Estimated by a model fitted to DFT

| compound | symmetry | system | theory | remark | result |
|---|---|---|---|---|---|
| gallium nitride (GaN) | - | nearest-neighbor Clᵢ–Feᵢ pair | ML-HSE06 | shallow levels aren't counted | (+/0) thermodynamic transition level above the valence band edge 2.29 eV |
| ZnTe | F-43m | Mo migration by the interstitial mechanism, zinc-blende, charge +4 | ML-r2SCAN | - | migration barrier 1.43 eV |
| magnesium oxide (MgO) | - | nearest-neighbor Ag_Mg–Na_Mg pair | ML-estimated HSE06 | - | binding energy Eb for EF at midgap (energy released on pairing) -0.39 eV |
| ZrO2 | P21/c | Ru migration by the interstitial mechanism, monoclinic, charge +2 | ML-r2SCAN | - | migration barrier 3.59 eV |
| 4H-silicon carbide | - | nearest-neighbor Cd_C–N_C pair | estimated HSE06 | - | binding energy Eb for (Cd_C-N_C)′ formed from Cd_C′′ + N_C• (energy released on pairing) 1.26 eV |
| c-indium oxide | - | nearest-neighbor Fe_In–Zr_In pair | ML-estimated HSE06 | shallow levels aren't counted | (2+/+) thermodynamic transition level above the valence band edge 0.25 eV |
| silicon (Si) | - | nearest-neighbor N_Si–Kᵢ pair | surrogate HSE06 | - | binding energy Eb for (N_Si-Kᵢ)• formed from N_Si× + Kᵢ• (energy released on pairing) 0.43 eV |
| HfZrO4 | Pc | Ba on Hf's site next to La on Hf's site, an ordered alloy | estimated HSE06 | - | binding energy Eb for (Ba_Hf-La_Hf)′′′ formed from Ba_Hf′′ + La_Hf′ (energy released on pairing) -0.17 eV |
| HfO2 | Pca21 | Sr on Hf's site next to W on Hf's site | ML-predicted HSE06 | - | binding energy Eb for (Sr_Hf-W_Hf)′′′′′ formed from Sr_Hf′′ + W_Hf′′′ (energy released on pairing) -0.62 eV |
| β-gallium oxide | C2/m, no. 12 | nearest-neighbor S_O–Si_O pair | ML-estimated HSE06 | shallow levels aren't counted | (4+/2+) thermodynamic transition level below the conduction band edge 2.28 eV |
| indium phosphide (InP) | - | nearest-neighbor K_In–Sb_In pair | surrogate HSE06 | - | binding energy Eb for neutral pair from neutral constituents (energy released on pairing) 2.55 eV |
| GaP | F-43m | Cd migration by the vacancy mechanism, zinc-blende, on Ga's site, paired with a vacancy of Ga, charge -4 | ML-r2SCAN | - | migration barrier 2.11 eV |
| anatase titanium dioxide | - | migration of the W interstitial, doubly positive | ML-predicted r2SCAN | - | migration barrier 1.73 eV |
| 2H-tungsten diselenide | - | nearest-neighbor Vac_W–Seᵢ pair | estimated HSE06 | - | binding energy Eb for neutral pair from neutral constituents (energy released on pairing) 0.89 eV |
| h-boron nitride | - | nearest-neighbor Cd_B–Mnᵢ pair | ML-estimated HSE06 | - | binding energy Eb for (Cd_B-Mnᵢ)× formed from Cd_B′ + Mnᵢ• (energy released on pairing) 2.05 eV |
| aluminum nitride (AlN) | - | nearest-neighbor P_N–Kᵢ pair | ML-predicted HSE06 | - | binding energy Eb for (P_N-Kᵢ)• formed from P_N× + Kᵢ• (energy released on pairing) 0.17 eV |
| BeO | P63mc | Cu migration by the interstitial mechanism, wurtzite, charge +2 | ML-r2SCAN | - | migration barrier 0.95 eV |
| zinc oxide (ZnO) | - | nearest-neighbor Sn_Zn–Cuᵢ pair | ML-predicted HSE06 | shallow levels aren't counted | (4+/3+) thermodynamic transition level above the valence band edge 0.11 eV |
| cadmium telluride (CdTe) | - | migration of the Ru interstitial, doubly positive | ML-predicted HSE06 | - | migration barrier 0.92 eV |
| rutile SnO2 | P42/mnm | Al on Sn's site next to Fe on Sn's site | ML-estimated HSE06 | - | binding energy Eb for (Al_Sn-Fe_Sn)× formed from Al_Sn′ + Fe_Sn• (energy released on pairing) 0.6 eV |
| zinc-blende ZnS | - | migration of the F interstitial, singly negative | estimated r2SCAN | - | migration barrier 1.17 eV |
| beta-Si3N4 | P63/m | Br on N's site next to a vacancy of N | ML-HSE06 | - | binding energy Eb for (Br_N-Vac_N)′ formed from Br_N× + Vac_N′ (energy released on pairing) 1.81 eV |
| 2H-molybdenum disulfide | - | complex of interstitial Co and interstitial vanadium | ML-predicted HSE06 | shallow levels aren't counted | (+/0) thermodynamic transition level above the valence band edge 0.97 eV |
| GaAs | F-43m | Br migration by the vacancy mechanism, zinc-blende, on As's site, paired with a vacancy of As, charge -1 | surrogate r2SCAN | - | migration barrier 2.7 eV |